Estimated by a model fitted to DFT

At the ML-estimated r2SCAN+rVV10 level, P4/nmm BiOI(001) on P4/nmm LaCuOSe(101) shows an interface separation energy of 0.4 J m-2.